Task: estimate the ML-DFT-PBEsol result for Sc3RuC3 (scandium ruthenium carbide) (Cmcm).
Answer: formation energy -0.47 eV per atom